Estimates, from a fitted model

# ML-estimated Young modulus [gigapascals]
Zr4HfNbFe6 = 160
Al1.4Ti0.6Mn2 = 199
Li3Ti2Nb3C2 = 148
Ga4Fe = 157
CGe = 368
DyTiCd12In5Rh = 83
H4Sb6ON2 = 34.9
rhombohedral Ta0.73Fe0.27 (space group No. 166) = 261
Al0.6878Yb0.0362Ge0.356Ni2.92 = 209
Ge2N2S = 124
Fe0.31Mn0.69 = 199
Hf0.21Ta0.79C0.94 = 500
Ti0.49V0.51 = 80
sodium digermanate (Na2Ge2O5) = 77
Zr0.53Al0.47N = 404
Mn2Sn0.92In0.08W = 168